Calculated results with some random noise added

Formula & Space group & Case & Functional & Remark & Result \\
\hline
wurtzite AlN & - & first-neighbour pair formed by a vacancy on the Al sublattice and substitutional O on the N site & approximate HSE06 & v_Al can rearrange into a lower defect & fixed-charge binding energy (q = +1) 1.42 eV \\
wurtzite GaN & - & nearest-neighbour configuration of the C-on-N substitution and the Zn_Ga substitutional defect & approximate HSE06 & - & complex binding energy for total charge -1 0.11 eV \\
HfZrO4 & Pc & La on Hf's site next to a vacancy of O, an ordered alloy & approximate HSE06 & - & binding energy (positive if they attract) (between neutral defects) 3.66 eV \\
monoclinic HfO2 & - & nearest-neighbour configuration of an extra O atom between lattice sites and the Nb-on-Hf substitution & approximate HSE06 & - & E_B (neutral) 1.32 eV \\
α-Al2O3 & - & Cl_O-V_O pair & approximate HSE06 & - & ε(+1/0) above the valence band maximum 6.43 eV \\
silicon & - & one B atom in place of a host Si atom next to Sb occupying one Si site & approximate HSE06 & - & binding energy for E_F pinned at the valence band's top 0.47 eV \\
SiC & F-43m & S(i) [+2], 3C & approximate r2SCAN & - & migration barrier (in all three dimensions) 2.39 eV \\